Estimates for ideal, clean interfaces

| Crystal | Functional | Work of separation [J/m2] |
|---|---|---|
| ZrPtGe(100)/Mo2GaC(0001) stack | surrogate r2SCAN+rVV10 | 4.2 |
| Mg(10-10)/Cr3C(001) stack | surrogate r2SCAN+rVV10 | 3.1 |